Wherever a method is named below, the value is a machine-learned estimate of what it would give, not a calculation or measurement. Some random noise has been added.

For Au_{B}-V_{As} in cubic AsB, ML-predicted DFT-HSE06 gives the pairing energy (positive means attraction) for neutral defects as 3.9 eV.
The table lists the ML-predicted DFT-HSE06 association energy (neutral pair from neutral constituents, energy cost of separating the pair) for a Cl interstitial defect complexed with Li on the Si site in zircon-type ZrSiO₄ as 5.6 eV.
With exchange and correlation described by ML-predicted DFT-HSE06, the binding energy E_b (isolated defects minus complex) for neutral pair from neutral constituents for a complex of a zirconium self-interstitial and a calcium atom occupying a zirconium lattice site in zircon (ZrSiO₄) is about 8.06 eV.
With exchange and correlation described by ML-predicted DFT-HSE06, the binding energy of the complex for neutral pair from neutral constituents (energy cost of separating the pair) for Li on Ge's site next to Nb on Ge's site in alpha-quartz GeO2 (P3121) is 4.9 eV.
If you need the E_b (positive = bound) for neutral pair from neutral constituents for Sb on Se's site next to interstitial vanadium in 2H-WSe2 (P63/mmc), ML-predicted DFT-HSE06 gives 0.9 eV.
At the ML-predicted DFT-HSE06 level, the binding energy (positive if they attract) (between neutral defects) for Sb_N–Fe_i in BN (F-43m) is 0.7 eV.
The ML-predicted DFT-HSE06 prediction for the binding energy of the complex (neutral pair from neutral constituents, > 0 is attractive) of the (Ni_Zn–C_Te) defect complex in ZnTe is 1.61 eV.
The value we adopt for the ML-predicted DFT-HSE06 pair binding energy (neutral defects, positive if bound) of As on Te's site next to Sb on Te's site in zinc-blende CdTe (F-43m) is about 0.3 eV.
The E_bind (neutral defects, > 0 is attractive) for F on As's site next to interstitial Ag in zinc-blende AlAs (F-43m), according to ML-predicted DFT-HSE06, is 1.9 eV.
For the pairing energy (isolated defects minus complex) for neutral pair from neutral constituents of the N–Al complex (N_O–Al_i) in anatase (TiO2), ML-predicted DFT-HSE06 yields 2.66 eV.
Entry for Bi on Si's site next to interstitial Co in Si2N2O (Cmc21): ML-predicted DFT-HSE06 binding energy (positive if they attract) (between neutral defects) = 2.5 eV.
